{"formula": "Al4AsP3", "sg": "P-43m", "case": "Si on P's site, in the growth that favours it most", "xc": "ML-r²SCAN+rVV10 with HSE06 band edges", "remark": "further charges may be stable", "formation energy at the VBM for charge state -1 [eV]": 2.23}